Neither calculated nor measured, every value below is a machine-learned model's estimate of what the named method would find. Some random noise has been added.

The ML-predicted r²SCAN+rVV10 value of the relaxed work of separation (cost per unit area of detaching the film, with the impurity on the more favourable face) for the interface between Cr(110) and WB(112) containing a sheet density of 1.3e15 Cl atoms per cm² (remark: this method has passed no lab check, and failed one on pairs that react) is 0.9 J m⁻².
With exchange and correlation described by ML-predicted r2SCAN, the work of separation for the Sn(100)/NbC(001) stack with 1.1e15 atoms/cm² of H between the layers (remark: not checked against measurements) is about 0.4 J m⁻².
With the ML-predicted r2SCAN functional, the work of separation after relaxation for baddeleyite-structured HfO2(111) coated with NiAl(110), with 6.8 atoms of S per square nanometre at the boundary (remark: not checked against measurements) works out to 0.5 J m⁻².
Within ML-predicted r²SCAN+rVV10, the relaxed work of separation (impurity left on the energetically preferred surface) for a film of Ag(001) on tetragonal zirconia-structured ZrO2(001) with B at 1.12 monolayer coverage at the interface (remark: this method failed a lab check: a work of adhesion's change between two substrates) comes to about 0.9 J m⁻².
Estimated relaxed separation work (lower of the values for leaving the impurity on the film or on the substrate) for KCl(110) coated with Cr(110), with a sheet density of 1.1e15 Si atoms per cm² at the boundary (remark: this method failed a lab check: a work of adhesion's change between two substrates) (ML-predicted r²SCAN+rVV10): 0.75 J m⁻².
For the work of separation for a film of Ni(001) on LiTaO3(11-20) with Cl at a coverage of 1/2 ML at the interface (remark: this method failed a lab check: a work of adhesion's change between two substrates), the ML-predicted r²SCAN+rVV10 value is 0.3 J m⁻².
Within ML-predicted r2SCAN, the work of separation after relaxation for Co(0001) bonded to CaF2(111) with 3.9 Mn atoms per square nanometre in between (remark: not checked against measurements) comes to about 0.8 J m⁻².
Q: What is the ML-predicted r2SCAN relaxed work of separation for W(110) bonded to Sr-terminated SrVO3(001) with an amount of N equivalent to 1/3 ML in between (remark: not checked against measurements)? A: 0.8 J m⁻².
We report the ML-predicted r2SCAN relaxed work of separation (cost per unit area of detaching the film, with the impurity on the more favourable face) for B-terminated MgB2(0001) coated with In(101), with 12.3 atoms/nm² of Si at the boundary (remark: not checked against measurements) as 0.47 J m⁻².
ML-predicted r2SCAN | TiN(001) deposited over H at an areal density of 2.1 nm^-2 on Ti-terminated TiB2(0001) (remark: not checked against measurements) | relaxed separation work (lower of the values for leaving the impurity on the film or on the substrate) | about 2.2 J m⁻²
Turning to the Co(0001)/MgWO4(010) interface after the addition of a sheet density of 1.5e15 Cl atoms per cm² (remark: this method failed a lab check: a work of adhesion's change between two substrates), the ML-predicted r²SCAN+rVV10 film-substrate work of separation (including relaxation, with the impurity remaining on the surface where it is more stable) amounts to about 0.46 J m⁻².
Going by ML-predicted r²SCAN+rVV10, the relaxed adhesion energy (work per area to split the interface, minimized over which surface keeps the impurity) for TiN(001) on PtSi(011) with 10.3 atoms/nm² of B trapped beneath the film (remark: this method has passed no lab check, and failed one on pairs that react) should be about 2.1 J m⁻².
The ML-predicted r²SCAN+rVV10 functional places the relaxed interfacial work of separation for Co(0001) on rutile-structured TiO2(100) with 3.7e14 atoms/cm² of Si where the two meet (remark: this method failed a lab check: a work of adhesion's change between two substrates) at about 0.9 J m⁻².
Evaluating the interfacial work of separation (both surfaces relaxed, impurity retained by the one that binds it more strongly) for Nb2O5(111) coated with W(110), with 11.9 H atoms per square nanometre at the boundary (remark: not checked against measurements) with ML-predicted r2SCAN gives about 0.04 J m⁻².
As for a film of W(110) on V2C(111) with O impurities at 9.0e14 cm⁻² at the interface (remark: this method has passed no lab check, and failed one on pairs that react), the interfacial work of separation with ML-predicted r²SCAN+rVV10 comes out at about 2.3 J m⁻².
